Values estimated by a neural network for materials that may not exist (not calculations).

[ML-r2SCAN] Mg4Zn3Ga (space group P4/mmm): imaginary part of the dielectric constant due to interband transitions at 1 eV = 35.3
[ML-r2SCAN+rVV10] Cs2PbI2O2 (space group I4/mmm): effective hole mass for density of states calculations = 3.48 m_0
[ML-r2SCAN] Ir3CuGa4 (space group Pmmm): elastic stiffness constant C12 = 163 GPa
[ML-r2SCAN] Mg3Cr8GeSe16 (space group P-4m2): Young modulus = 61 GPa
[ML-r2SCAN] SrCuIn5 (space group C2/c): reflectivity (550 nm) = 75.4 %
[ML-r2SCAN+rVV10] NaLi5HgBr4Cl4 (space group Pmn2_1): electron density-of-states effective mass = 0.67 m_0
[ML-r2SCAN+rVV10 and r2SCAN] MgCd4Te5 (space group P3m1): max. shear d coefficient = 9.0 pC/N
[ML-r2SCAN] Y4MgSi7Ru4Au (space group P-3): lowest plasmon excitation energy = 17.2 eV
[ML-r2SCAN] Ca3Si2PuN6 (space group C2/m): effective hole mass for density of states calculations = 2.59 m_0
[ML-r2SCAN+U shifted to the HSE06 gap] Ga3TiO6 (space group P-1): photon energy at which the direct absorption coefficient reaches 1 μm⁻¹ = 2.33 eV
[ML-r2SCAN] Mg8ZnCu2 (space group C2/m): reflectivity (650 nm) = 83.1 %
[ML-r2SCAN+U and HSE06] Fe3B7S14 (space group Cc): largest effective transverse piezoelectric coefficient of a clamped film = 0.172 C/m2
[ML-r2SCAN+U] Na3Hf2VO9 (space group C2/m): vibrational free energy at 298 K = 25 meV/atom
[ML-r2SCAN] BaPtSi3 (space group Imma): imaginary part of the dielectric constant due to interband transitions at 1.5 eV = 17.9
[ML-r2SCAN] Y6In3SnIr8Ru3 (space group I-4m2): SOC-corrected formation energy = -0.60 eV per atom
[ML-r2SCAN] DyRh2B2Mn (space group I4/mmm): imaginary part of the dielectric constant due to interband transitions at 0.5 eV = 40.9
[ML-r2SCAN] RhAgNi2 (space group P4/mmm): Fermi-surface rms average of v_F = 5.01 ×10⁵ m/s
[ML-r2SCAN] Hf2Ni6Ge (space group C2/m): shear wave velocity = 2.51 km s⁻¹
[ML-r2SCAN+U] Cr2(AsO4)3 (space group R-3c): degree of transport spin polarisation = 100 %
[ML-r2SCAN] SrPtAuGa2 (space group P4/nmm): elastic stiffness constant C66 = 11.3 GPa
[ML-r2SCAN] CaSe2O5 (space group P2_1/c): vibrational part of the static dielectric constant = 4.46
[ML-r2SCAN+rVV10] hexagonal Y5Ge3 (10-10) on a cubic boron arsenide (110) substrate: minimum atom–atom distance between film and substrate = 2.30 Å
[ML-r2SCAN] Pd2MnSn (space group Cmcm): spin polarization at E_F = -8 %
[ML-r2SCAN+rVV10] CaAg2GeS4 (space group I-42m), neutral S vacancy, S-rich: ΔM_tot = 0.01 μB
[ML-r2SCAN+rVV10] H34C32NClO11 (space group P-1): energy offset between the first and second valence bands = 0.066 eV
[ML-r2SCAN with HSE06 band edges] Tl2SrO2 (space group P6_3/mmc), N replacing O, at the chemical potential limit most favorable to the defect (remark: further charges may be stable): E_f(q = -1, E_F = E_VBM) = 4.32 eV
[ML-r2SCAN] Zr4MoC2Zn (space group P-6m2): bandwidth of hyperbolic dispersion = 0.000 eV
[ML-r2SCAN+rVV10] C18H20O2 (space group P-1): predicted minimum direct band gap = 3.48 eV
[ML-r2SCAN] GdIn31O48 (space group P2): maximum phonon frequency = 648 cm^-1
[ML-r2SCAN+U shifted to the HSE06 gap] Sr2TaCo2PO10 (space group Cc): ideal solar cell efficiency for a 0.5 μm thick absorber with direct absorption only = 3.0 %
[ML-r2SCAN] MgZnIn4S8 (space group Pnc2): hole eff. mass (c direction) = 4.2 m_0
[ML-r2SCAN with HSE06 band edges] Mg3Ga2N4 (space group C2/c), Ga-on-Mg antisite, at the chemical potential limit most favorable to the defect (remark: further charges may be stable): E_f(q = -1, E_F = E_VBM) = 4.89 eV